Estimates for ideal, clean interfaces

| Crystal | Theory | Remark | Work of separation (WoS) [J/m2] |
|---|---|---|---|
| SrPd2(111) [Fd-3m]/MnF2(100) [P42/mnm] | ML-r2SCAN+rVV10 | this method failed a lab check: work of separation | 1.19 |
| ZrB2(10-11) [P6/mmm]/NbSe2(0001) [P63/mmc] | ML-r2SCAN+rVV10 | - | 1.62 |
| ScGe(010) [Cmcm]/ZnAs2(100) [P21/c] | ML-r2SCAN+rVV10 | this method failed a lab check: work of separation | 1.08 |
| AgI(110) [F-43m]/GaN(100) [F-43m] | ML-r2SCAN+rVV10 | - | 1.11 |
| ZrC(100) [Fm-3m]/ZrSi2(010) [Cmcm] | ML-r2SCAN+rVV10 | - | 2.56 |
| Rh(100) [Fm-3m]/CsBr(100) [Pm-3m] | ML-r2SCAN+rVV10 | this method failed a lab check: work of separation | 0.76 |
| Fm-3m Ag(100) on Pm-3m ScRh3(100) | ML-r2SCAN+rVV10 | - | 3.02 |
| LaPd3(111) [Pm-3m]/MoSe2(0001) [P63/mmc] | ML-r2SCAN+rVV10 | this method failed a lab check: work of separation | 1.05 |
| Pm-3m LaCd(110) on P63/mmc ZrNi3(10-10) | ML-r2SCAN+rVV10 | - | 3.2 |
| Cs2S(100) [Pnma]/MgSiN2(010) [Pna21] | ML-r2SCAN+rVV10 | - | 0.55 |
| TaSi2(10-10) [P6422]/V5Si3(100) [I4/mcm] | ML-r2SCAN+rVV10 | - | 4.41 |
| Cu2CdSnS4(001) [I-42m]/Sr3Sn2O7(100) [Cmcm] | ML-r2SCAN+rVV10 | - | 0.72 |
| Ir(110) [Fm-3m]/Mo(100) [Im-3m] | ML-r2SCAN+rVV10 | - | 5.79 |
| Cu3Ge(001) [Pmmn]/MoGe2(100) [Pnma] | ML-r2SCAN+rVV10 | - | 2.42 |
| Ga2AsP(001) [P-4m2] [zincblende (100)]/GaAs(110) [F-43m] | ML-r2SCAN+rVV10 | - | 0.93 |
| Fm-3m Th(111) on Fm-3m Ni(110) | ML-r2SCAN+rVV10 | - | 4.24 |
| LaZn(110) [Pm-3m]/RbHoO2(10-14) [R-3m] | ML-r2SCAN+rVV10 | this method failed a lab check: work of separation | 1.23 |
| Im-3m Mo(100) on I4/mmm Gd2BiO2(103) | ML-r2SCAN+rVV10 | - | 2.74 |
| Ga2O3(100) [C2/m]/SrGa4O7(100) [C2/c] | ML-r2SCAN+rVV10 | - | 1.48 |
| P63/mmc Be(10-11) on P4/mmm CoPt(100) | ML-r2SCAN+rVV10 | - | 4.53 |
| P6/mmm TaB2(0001) on Fd-3m YPt2(100) | ML-r2SCAN+rVV10 | - | 4.34 |
| Rh(111) [Fm-3m]/RuAl2(001) [Fddd] | ML-r2SCAN+rVV10 | this method failed a lab check: work of separation | 5 |
| CoPt(001) [P4/mmm]/TbTe(100) [Fm-3m] | ML-r2SCAN+rVV10 | - | 2.73 |
| Fddd TiSi2(010) on Fm-3m PbF2(110) | ML-r2SCAN+rVV10 | this method failed a lab check: work of separation | 0.92 |